rhombohedral NaLaMgWN₄ (space group No. 148)
functional: ML-DFT-r2SCAN
static εr: 12.9

Bi2ZnZrO6 (space group P21)
functional: ML-r2SCANh
static εr: 34.8

monoclinic magnesium dihydroxide (space group No. 8)
functional: ML-DFT-r2SCAN
static εr: 5.95

monoclinic GeDy₂As₄O₁₁ (space group No. 5)
functional: ML-DFT-HSE06
static εr: 8.6

BaMgF4 (space group Cmc21)
functional: ML-r2SCAN+rVV10
static εr: 10.1

tetragonal Cu₂MoO₄ (space group No. 125)
functional: ML-DFT-r2SCAN
static εr: 9.0

monoclinic KS₂AtO₈ (space group No. 12)
functional: ML-DFT-r2SCAN
static εr: 9.0

monoclinic Mn₂CuAlO₄ (space group No. 10)
functional: ML-r2SCAN and HSE06
static εr: 10.9